Surrogate-model predictions

We ran estimated r2SCAN+rVV10 on Pnma Cr3C(011) on Pnma ZrGe(110) and found that its work of separation W_sep is 3.89 J m⁻².
We ran estimated r2SCAN+rVV10 on magnesium bismuthate (100) grown on KNdTe2(10-14) and found that its work of separation W_sep is 2.12 J m⁻².
When Cmcm ScGe2(021) on I4/mmm Mn2Au(110) is calculated with estimated r2SCAN+rVV10, the work of separation W_sep is 2.28 J m⁻².
We ran estimated r2SCAN+rVV10 on hexagonal cobalt(10-10) grown on thorium monophosphide (100) and found that its work of separation W_sep is 3.16 J m⁻².
When Zr5Si3(0001) grown on La4O4Se3(100) is calculated with estimated r2SCAN+rVV10 (remark: this method failed a lab check: work of separation), the work of separation W_sep is 1.6 J m⁻².
We ran estimated r2SCAN+rVV10 on niobium-tin(110) grown on calcium molybdate (001) (remark: this method failed a lab check: work of separation) and found that its work of separation W_sep is 2.33 J m⁻².
When P4/mmm CoPt(001) on Pm-3m YZn(111) is calculated with estimated r2SCAN+rVV10, the work of separation W_sep is 3.91 J m⁻².
We ran estimated r2SCAN+rVV10 on lanthanum bromide (10-10) grown on vanadium tetrasulfide (11-1) and found that its work of separation W_sep is 0.31 J m⁻².
When lead(001) in contact with Si-ended FeSi-type cobalt monosilicide (111) is calculated with estimated r2SCAN+rVV10 (remark: this method has passed no lab check, and failed one on pairs that react), the work of separation W_sep is 1.89 J m⁻².
We ran estimated r2SCAN+rVV10 on Ir3Si(101) grown on tantalum(111) and found that its work of separation W_sep is 5.7 J m⁻².
When potassium iodide (110) grown on monoclinic HZO(001) [ferroelectric hafnia (100)] is calculated with estimated r2SCAN+rVV10, the work of separation W_sep is 0.4 J m⁻².
We ran estimated r2SCAN+rVV10 on Ti3AlC(100) grown on bismuth oxyiodide (001) (remark: this method failed a lab check: work of separation) and found that its work of separation W_sep is 0.87 J m⁻².
When zirconium monotelluride (10-10) grown on distrontium germanide (100) is calculated with estimated r2SCAN+rVV10 (remark: this method failed a lab check: work of separation), the work of separation W_sep is 0.87 J m⁻².
We ran estimated r2SCAN+rVV10 on dirhodium phosphide (110) grown on nickel monoboride (010) and found that its work of separation W_sep is 2.82 J m⁻².
When Fd-3m MgRh2O4(100) on P-4m2 InGaAs2(001) [zincblende (100)] is calculated with estimated r2SCAN+rVV10, the work of separation W_sep is 3.09 J m⁻².
When BaMoO3(100) grown on potassium chloride (100) is calculated with estimated r2SCAN+rVV10 (remark: this method failed a lab check: work of separation), the work of separation W_sep is 0.54 J m⁻².
When I-4 Zr3Te(110) on Cmc21 Ag5SbS4(010) is calculated with estimated r2SCAN+rVV10 (remark: this method failed a lab check: work of separation), the work of separation W_sep is 3.77 J m⁻².
When dizirconium silicide (101) grown on hafnium silicate (101) is calculated with estimated r2SCAN+rVV10 (remark: this method failed a lab check: work of separation), the work of separation W_sep is 2.4 J m⁻².
We ran estimated r2SCAN+rVV10 on hexagonal carbon(0001) grown on palladium monogermanide (111) and found that its work of separation W_sep is 0.56 J m⁻².
When C2 Ni5Ge3(110) on Pm-3m SrHg(111) is calculated with estimated r2SCAN+rVV10, the work of separation W_sep is 2.05 J m⁻².
When scandium monogermanide (001) grown on BaNb4O6(100) is calculated with estimated r2SCAN+rVV10, the work of separation W_sep is 2.1 J m⁻².
We ran estimated r2SCAN+rVV10 on aluminum tantalate (010) grown on rubidium oxide (110) and found that its work of separation W_sep is 1.55 J m⁻².
We ran estimated r2SCAN+rVV10 on chromium aluminum carbide (0001) grown on lead selenide (110) (remark: this method failed a lab check: work of separation) and found that its work of separation W_sep is 2.34 J m⁻².
When NdSF(001) grown on lead selenide (100) is calculated with estimated r2SCAN+rVV10, the work of separation W_sep is 0.4 J m⁻².